Surrogate-model predictions

Q: What does ML-estimated HSE06 give for interstitial Cr next to interstitial Cr in diamond cubic Si in Fd-3m (remark: shallow levels aren't counted)?
A: The thermodynamic +2/+1 level above the valence band is 0.51 eV.

Task: estimate the estimated HSE06 result for a Be_i interstitial beside a V_Hf vacancy in monoclinic HfO2 (remark: shallow levels aren't counted).
Answer: +1/0 charge-state transition energy above the VBM 1.32 eV

Task: estimate the estimated HSE06 result for one In atom in place of a host Zr atom paired with the Mg_Zr substitutional defect at nearest-neighbour distance in baddeleyite (ZrO2) (remark: shallow levels aren't counted).
Answer: (-1/-3) level measured from the valence band maximum 1.73 eV

Task: estimate the ML-predicted HSE06 result for the O_Ga substitutional defect with the N-on-O substitution as its nearest neighbour in β-Ga2O3 in C2/m (remark: shallow levels aren't counted).
Answer: transition level above valence band (+2/0) 1.86 eV

Task: estimate the ML-HSE06 result for the P_Si-Zn_C complex in 3C-SiC (remark: shallow levels aren't counted).
Answer: E(+1/0) − E_VBM 0.59 eV

Task: estimate the surrogate HSE06 result for a Mg_Al substitution paired with interstitial Li in α-Al2O3 in R-3c (remark: shallow levels aren't counted).
Answer: position of the 0/-2 level above the VBM 8.02 eV

Task: estimate the estimated HSE06 result for Sc substituting for Si next to an extra, interstitial Na atom in quartz (SiO2) in P3221 (remark: shallow levels aren't counted).
Answer: +1/0 level relative to the VBM 0.67 eV